ML-RPBE gives the (10-11) surface plane of LaY6Sc2 (P-62m, No. 189) a workfunction of 3.0 eV.
ML-DFT (r2SCAN) gives the (1 0 0) surface plane of CaZrSn2 (Cmcm, No. 63) a workfunction of 3.8 eV.